At the ML-DFT (r2SCAN) level, PdCu3Sb2 (space group P-4m2) shows an ε″ (interband, 1.5 eV) of 11.

At the ML-DFT (r2SCAN) level, Yb3Mg14AlSiRu3 (space group Pmmm) shows an ε″ (interband, 1.5 eV) of 23.

At the ML-DFT (r2SCAN) level, SrMgCoSi2 (space group I-4m2) shows an ε″ (interband, 1.5 eV) of 16.

According to ML-DFT (r2SCAN), Sc4MgInCu2 (space group R-3m) has an ε″ (interband, 1.5 eV) of 17.

At the ML-DFT (r2SCAN) level, Ba4YRa3O12 (space group Im-3m) shows an ε″ (interband, 1.5 eV) of 0.6.

At the ML-r²SCAN+rVV10 level, Ba7Bi15Se16 (space group I4mm) shows an ε″ (interband, 1.5 eV) of 7.

At the ML-DFT (r2SCAN) level, Zr4Si3Sb5 (space group P-4m2) shows an ε″ (interband, 1.5 eV) of 16.

According to ML-DFT (r2SCAN), Mg15AlZn2Mo6 (space group Amm2) has an ε″ (interband, 1.5 eV) of 30.

According to ML-r²SCAN+rVV10, YAu3Bi3 (space group P63/m) has an ε″ (interband, 1.5 eV) of 34.

According to ML-DFT (r2SCAN), Ta6CN (space group C2/m) has an ε″ (interband, 1.5 eV) of 25.

At the ML-DFT (r2SCAN) level, AlNi2Ag14As3 (space group P21/m) shows an ε″ (interband, 1.5 eV) of 25.

At the ML-DFT (r2SCAN) level, RbY2HfV (space group P4/mmm) shows an ε″ (interband, 1.5 eV) of 19.

At the ML-DFT (r2SCAN) level, Mg3RhAg3Si2 (space group P-62m) shows an ε″ (interband, 1.5 eV) of 20.

According to ML-DFT (r2SCAN), Ca8LaPd6 (space group R-3) has an ε″ (interband, 1.5 eV) of 16.

At the ML-DFT (r2SCAN) level, Nb2Pt9Zn (space group P4/mmm) shows an ε″ (interband, 1.5 eV) of 39.

At the ML-DFT (r2SCAN) level, BiScInGa (space group P4mm) shows an ε″ (interband, 1.5 eV) of 38.

At the ML-r²SCAN+rVV10 level, Ag2RhCl6 (space group R-3) shows an ε″ (interband, 1.5 eV) of 1.0.

According to ML-DFT (r2SCAN), Hf8Al3Ni8Pt9 (space group Cmcm) has an ε″ (interband, 1.5 eV) of 30.

At the ML-DFT (r2SCAN) level, Ti2TlC (space group P63/mmc) shows an ε″ (interband, 1.5 eV) of 23.

According to ML-DFT (r2SCAN), Ca4SrAl (space group P4/mmm) has an ε″ (interband, 1.5 eV) of 11.

According to ML-r²SCAN+rVV10, Sr2InGeAs (space group P21/m) has an ε″ (interband, 1.5 eV) of 12.

At the ML-DFT (r2SCAN) level, Sn2SbRh2W2Au (space group I4mm) shows an ε″ (interband, 1.5 eV) of 27.

According to ML-DFT (r2SCAN), Ca3GaGe12 (space group P4/mmm) has an ε″ (interband, 1.5 eV) of 45.

According to ML-DFT (r2SCAN), Hf3ScCu2 (space group P4mm) has an ε″ (interband, 1.5 eV) of 23.

According to ML-DFT (r2SCAN), Sr2NiPdAl4 (space group Amm2) has an ε″ (interband, 1.5 eV) of 14.

According to ML-DFT (r2SCAN), Eu4VRu3 (space group P4/mmm) has an ε″ (interband, 1.5 eV) of 24.

According to ML-DFT (r2SCAN), YZrCo6B4 (space group Pmmm) has an ε″ (interband, 1.5 eV) of 29.

At the ML-DFT (r2SCAN) level, K2NiRh3Sn4 (space group P-4m2) shows an ε″ (interband, 1.5 eV) of 15.

At the ML-DFT (r2SCAN) level, Ti4TaAl3 (space group I4/mmm) shows an ε″ (interband, 1.5 eV) of 32.

According to ML-DFT (r2SCAN), SrIr2RuGa4 (space group R-3m) has an ε″ (interband, 1.5 eV) of 19.

At the ML-DFT (r2SCAN) level, Te2YZn3B4 (space group P-4m2) shows an ε″ (interband, 1.5 eV) of 9.

At the ML-DFT (r2SCAN) level, Sr2Pt4Ga3Ge (space group P-4m2) shows an ε″ (interband, 1.5 eV) of 24.